{"formula": "trigonal PtTi4Te8", "sg": "P-3m1", "xc": "ML-r2SCAN", "shear modulus G [GPa]": 28.2}
{"formula": "monoclinic Sr5Ti2N6", "sg": "C2/c", "xc": "ML-r2SCAN+rVV10", "CBM effective mass [m0]": 0.58}
{"formula": "CuAu(101) in contact with tetragonal zirconia-structured HfO2(001)", "xc": "ML-r2SCAN+rVV10", "remark": "this method failed a lab check", "ideal work of separation [J m-2]": 0.78}
{"formula": "rhombohedral ordered Ga0.5Al0.5CoO3", "sg": "R3", "xc": "ML-r2SCAN+U", "remark": "without LO-TO splitting", "top zone-centre optical mode [1/cm]": 731}
{"formula": "hexagonal Rb3Li2AgP2", "sg": "P6_3/mmc", "xc": "ML-r2SCAN+rVV10", "CBM effective mass [m0]": 0.31}
{"formula": "(111) orthorhombic LaYbCo9Si4C6 surface", "sg": "Pmn2_1", "xc": "ML-r2SCAN", "surface energy γ [J m-2]": 1.86}
{"formula": "trigonal BaPa2S6", "sg": "P-31m", "xc": "ML-r2SCAN+rVV10", "remark": "without LO-TO splitting", "top zone-centre optical mode [1/cm]": 341}
{"formula": "MgCdTe2", "sg": "P-4m2", "case": "Te on Cd's site", "xc": "ML-HSE06", "remark": "further charges may be stable", "trap level Et − Ev (0/+1) [eV]": 0.65}
{"formula": "triclinic Ca2Be(PO4)2·2H2O", "sg": "P-1", "case": "T = 300 K", "xc": "ML-r2SCAN+U", "isotopically pure lattice thermal conductivity [W/mK]": 4.1}
{"formula": "monoclinic Y3RhTe", "sg": "P2_1/m", "xc": "ML-r2SCAN", "αV/3 at 300 K [10⁻⁶/K]": 12.2}
{"formula": "orthorhombic Tl4CrP2Pd26Ru", "sg": "Cmc2_1", "xc": "ML-PBEsol", "electron-phonon resistivity at 300 K [μΩ·cm]": 54}
{"formula": "β-Al1.5Ga0.5O3/β-AlIn0.5Ga0.5O3 on β-In0.25Ga1.75O3(−201)", "xc": "an ML model of a dielectric-dependent hybrid + spin-orbit coupling", "remark": "this method failed a lab check", "VBM of β-Al1.5Ga0.5O3 relative to β-AlIn0.5Ga0.5O3 [eV]": -0.46}